crystal; symmetry; functional; electron effective mass [m_0]
Ca3Gd2Ge3O12; P-1; ML-r2SCAN; 0.49